Values estimated by a neural network for materials that may not exist:

ML-r²SCAN+rVV10 run on amorphous Zr₅₁Si₂₆N₅H₁₈ (at.%, mass density 2.203 g cm⁻³) (remark: a learned potential made the glass) finished: modulus of elasticity = 126 GPa
ML-r²SCAN+rVV10 run on amorphous (K₂O)₀.₃₄₇(SiO₂)₀.₃₈₇(Nb₂O₅)₀.₁₆₁(B₂O₃)₀.₁₀₅ (remark: a learned potential made the glass) finished: modulus of elasticity = 32.3 GPa
ML-r²SCAN+rVV10 run on amorphous Sn74W16In10 oxide (remark: a learned potential made the glass) finished: modulus of elasticity = 109 GPa
ML-DFT-r2SCAN run on amorphous Zr₈₁Co₁₉ (at.%) (remark: a learned potential made the glass; the modulus is about 15% above a fully relaxed glass's) finished: modulus of elasticity = 68 GPa
ML-r²SCAN+rVV10 run on amorphous B42Sn34Ge24 oxide (remark: a learned potential made the glass) finished: modulus of elasticity = 66 GPa
ML-r²SCAN+rVV10 run on amorphous Ta43Bi43Ti14 oxide (remark: a learned potential made the glass) finished: modulus of elasticity = 72 GPa
ML-r²SCAN+rVV10 run on amorphous (Ta₂O₅)₀.₄₉(La₂O₃)₀.₂₆(In₂O₃)₀.₂₅ (remark: a learned potential made the glass) finished: modulus of elasticity = 93 GPa
ML-r²SCAN+rVV10 run on amorphous As₂₆Te₅₁Se₂₃ (at.%) (remark: a learned potential made the glass) finished: modulus of elasticity = 17.5 GPa
ML-r²SCAN+rVV10 run on amorphous (HfO₂)₀.₆₄₁(ZrO₂)₀.₂₅₄(Nb₂O₅)₀.₁₀₅ (remark: a learned potential made the glass) finished: modulus of elasticity = 134 GPa
ML-r²SCAN+rVV10 run on amorphous Ge₃₂Si₃₄Sb₂₆Se₈ (at.%) (remark: a learned potential made the glass) finished: modulus of elasticity = 62 GPa
ML-r²SCAN+rVV10 run on amorphous (Ga₂O₃)₀.₆₉₅(HfO₂)₀.₃₀₅ (remark: a learned potential made the glass) finished: modulus of elasticity = 121 GPa
ML-r²SCAN+rVV10 run on amorphous Al₃Si₁₆Sb₂₄Se₅₇ (at.%) (remark: a learned potential made the glass) finished: modulus of elasticity = 16.9 GPa